Estimated by a model fitted to DFT

ML-predicted r2SCAN run on ZrN in Fm-3m, Pt migration by the vacancy mechanism, rock-salt, on Zr's site, paired with a vacancy of Zr finished: kinetic barrier to long-range diffusion = 3.65 eV
ML-estimated HSE06 run on A-La2O3, F_O-W_La pair finished: binding energy (attraction positive) for F_O(+1) + W_La(+1) → F_O–W_La(+2) = 0.07 eV
ML-predicted HSE06 run on SnO, diffusing W interstitials with charge +2, tetragonal finished: hopping barrier for long-range diffusion = 1.26 eV
surrogate r2SCAN run on TiO2 in P42/mnm, Bi_int carrying total charge +5, rutile finished: migration enthalpy = 1.81 eV
ML-predicted r2SCAN run on ZnTe in F-43m, Pt(i)(+2), zinc-blende finished: kinetic barrier to long-range diffusion = 0.78 eV
ML-HSE06 run on rhombohedral LaAlO3, Cu on the La site paired with Li replacing a La atom (remark: shallow levels aren't counted) finished: depth of the -3/-4 level below the CBM = 3.22 eV
estimated HSE06 run on 4H-SiC in P63mc, nearest-neighbor pair of titanium in place of one silicon atom and an iodine atom occupying a carbon site (remark: shallow levels aren't counted) finished: transition level above valence band (+3/+2) = 1.37 eV
ML-HSE06 run on h-BN in P63/mmc, F_N-Fe_B complex (remark: shallow levels aren't counted) finished: transition level above valence band (-1/-2) = 5.45 eV
ML-HSE06 run on wurtzite GaN, Hf occupying one Ga site and the Cl-on-N substitution side by side (remark: shallow levels aren't counted) finished: transition level for +3/+1 relative to the VBM = 2.39 eV
ML-estimated HSE06 run on wurtzite AlN in P63mc, Ni interstitial next to a single N vacancy finished: binding energy (positive if they attract) (Fermi level at mid-gap) = 1.19 eV
ML-predicted HSE06 run on Hf0.5Zr0.5O2 in hafnia's polar orthorhombic form, with Hf and Zr in alternate (001) planes, complex of a Br atom occupying an O site and a Mg_Zr substitution (remark: shallow levels aren't counted) finished: depth of the +3/+1 level below the CBM = 4.71 eV
ML-predicted HSE06 run on quartz-type GeO2, nearest-neighbour pair of one F atom in an interstitial position and substitutional Ba on the Ge site (remark: shallow levels aren't counted) finished: ε(0/-1) measured down from the conduction band edge = 3.54 eV
surrogate r2SCAN run on TiSi2, Ta_Si–V_Si complex, C54 finished: diffusion barrier = 1.64 eV
ML-estimated r2SCAN run on Ga2O3 in C2/m, vacancy-assisted I on O sites (with V_O) in charge state +1, β-phase finished: activation energy for migration = 3.74 eV
estimated HSE06 run on monoclinic ZrO2, C_Zr-La_Zr complex finished: defect-pair binding energy for C_Zr(-4) + La_Zr(-1) → C_Zr–La_Zr(-5) = 0.02 eV
ML-HSE06 run on ZB GaAs, C_As-In_Ga complex finished: binding energy (attraction positive) for C_As(-1) + In_Ga(0) → C_As–In_Ga(-1) = 0.07 eV
estimated HSE06 run on α-quartz SiO2, Cd on Si's site next to interstitial Li (remark: shallow levels aren't counted) finished: ε(+1/0) above the valence band maximum = 0.76 eV
estimated r2SCAN run on ZnS in F-43m, -1 state of diffusing I interstitials, zinc-blende finished: migration enthalpy = 0.7 eV
estimated HSE06 run on β-Si3N4, nearest-neighbor pair of Ti substituting for Si and Sc at a Si site (remark: shallow levels aren't counted) finished: -2/-3 level, VBM-referenced = 5.77 eV
ML-r2SCAN run on WC-type TaN, Zn_N–V_N complex finished: diffusion barrier = 4.55 eV
surrogate HSE06 run on zinc-blende ZnSe, Ti on Zn's site next to W on Zn's site finished: energy lowering upon pairing, Ti_Zn(+2) + W_Zn(+2) → Ti_Zn–W_Zn(+4) = -1.31 eV
estimated HSE06 run on alpha-Al2O3, Be on Al's site next to C on Al's site finished: binding energy when E_F lies at the valence band's top = -0.04 eV
ML-estimated HSE06 run on 2H-WS2 in P63/mmc, 1NN complex of the Sc_W substitutional defect with Cl on the S sublattice (remark: shallow levels aren't counted) finished: 0/-1 charge-state transition energy above the VBM = 0.18 eV
ML-r2SCAN run on BAs, +2 state of the interstitial Ge atom, zinc-blende finished: long-range migration barrier = 1.9 eV
ML-r2SCAN run on InGaAs2, Ru in interstitial configuration [+3], ordered zinc-blende finished: migration energy = 1.09 eV
ML-HSE06 run on zinc-blende GaSb in F-43m, complex of Cr at an interstitial site and Ge at a site normally held by Ga at nearest-neighbour separation finished: neutral complex dissociation energy = 0.13 eV
ML-estimated HSE06 run on MgO in Fm-3m, Cd on Mg's site next to Ti on Mg's site finished: fixed-charge binding energy (q = -1) = 0.26 eV
ML-HSE06 run on polar orthorhombic HfO2, substitutional lutetium on the hafnium sublattice paired with a magnesium atom occupying a hafnium site finished: Fermi-level-dependent binding energy at the conduction band's bottom = -0.27 eV
ML-predicted HSE06 run on bixbyite Y2O3, complex of the O monovacancy and one K atom in place of a host Y atom at nearest-neighbour separation (remark: shallow levels aren't counted) finished: charge transition level (-1/-2) below the conduction band minimum = 0.62 eV
ML-predicted r2SCAN run on wurtzite ZnO, As_O–V_O complex [-1] finished: migration barrier = 2.76 eV
surrogate HSE06 run on zinc-blende CdTe in F-43m, nearest-neighbor pair of I in place of one Te atom and C substituting for Cd finished: binding energy with the Fermi level at mid-gap = 0.27 eV
estimated HSE06 run on sinoite (Si2N2O), single N atom replacing O adjacent to Cu occupying one Si site (remark: shallow levels aren't counted) finished: +1/0 level relative to the VBM = 1.19 eV